Estimated by a model fitted to DFT

Compound	Theory	Remark	W_sep [J m⁻²]
film of Ir(111) [Fm-3m] on BaMg2Sb2(0001) [P-3m1]	estimated r²SCAN+rVV10	this method failed a lab check: work of separation	2.32
film of V2O5(001) [P21/m] on ThSiO4(100) [I41/amd]	estimated r²SCAN+rVV10	-	0.7
film of Cu(110) [Fm-3m] on C(111) [Fd-3m]	estimated r²SCAN+rVV10	this method failed a lab check: work of separation	3.37
Co(0001) on N-ended TaN(0001) (tungsten carbide structure)	estimated r²SCAN+rVV10	this method has passed no lab check, and failed one on pairs that react	3.7
film of TiRe(100) [Pm-3m] on Ga2S3(010) [Cc]	estimated r²SCAN+rVV10	this method failed a lab check: work of separation	2.48
NiAl(110) on top of Ti-terminated Ti2SnC(0001)	estimated r²SCAN+rVV10	this method has passed no lab check, and failed one on pairs that react	4.13
P63/mmc Hf(0001) on Fd-3m LaRh2(100)	estimated r²SCAN+rVV10	-	4.12
I41/amd CaCrO4(100) on I41/amd ThSiO4(100)	estimated r²SCAN+rVV10	-	1.5
film of PtCoO2(0001) [R-3m] on CdSnAs2(110) [I-42d]	estimated r²SCAN+rVV10	this method failed a lab check: work of separation	3.64
Ru(0001) on top of PbF2(111)	estimated r²SCAN+rVV10	this method failed a lab check: a work of adhesion's change between two substrates	1.03
film of Pt(100) [Fm-3m] on SiSe2(110) [Ibam]	estimated r²SCAN+rVV10	this method failed a lab check: work of separation	1.17
I4/mmm TiAl3(001) on Fm-3m Yb(100)	estimated r²SCAN+rVV10	-	2.25
film of Nb5Ge3(101) [I4/mcm] on HfZrO4(10-2) [P21] [ferroelectric hafnia (210)]	estimated r²SCAN+rVV10	this method failed a lab check: work of separation	2.18
film of NiSb2(010) [Pnnm] on Ni3P(110) [I-4]	estimated r²SCAN+rVV10	-	1.68
Pm-3m ScAl3(110) on P4/mbm Hf3Ge2(110)	estimated r²SCAN+rVV10	-	3.29
film of LaNi2(100) [Fd-3m] on ScPt3(100) [Pm-3m]	estimated r²SCAN+rVV10	-	3.66